Estimates for ideal, clean interfaces

P63/mmc PtSb(10-10) on I-42d ZnSiAs2(101) by estimated r2SCAN+rVV10 (remark: this method failed a lab check: work of separation) -> ideal work of separation (W_sep) 0.86 J/m2
tetragonal NbP (103) on TaN (11-20) [P-62m] by estimated r2SCAN+rVV10 -> ideal work of separation (W_sep) 1.38 J/m2
tetragonal MgGeP2 (001) on tetragonal LaOF (001) by estimated r2SCAN+rVV10 -> ideal work of separation (W_sep) 1.41 J/m2
cubic Ir (111) on orthorhombic BaZnF4 (110) by estimated r2SCAN+rVV10 (remark: this method failed a lab check: work of separation) -> ideal work of separation (W_sep) 0.64 J/m2
tetragonal Mo2N (101) on cubic CsPbBr3 (110) by estimated r2SCAN+rVV10 (remark: this method failed a lab check: work of separation) -> ideal work of separation (W_sep) 1.42 J/m2
Pm-3m TiIr3(100) on P-421c Pd4Se(110) by estimated r2SCAN+rVV10 -> ideal work of separation (W_sep) 4.57 J/m2
tetragonal MgSb2O6 (100) on orthorhombic Ba2ZnAs2 (010) by estimated r2SCAN+rVV10 -> ideal work of separation (W_sep) 1.17 J/m2
Fd-3m YIr2(111) on R-3m Sr3P2O8(0001) by estimated r2SCAN+rVV10 (remark: this method failed a lab check: work of separation) -> ideal work of separation (W_sep) 1.82 J/m2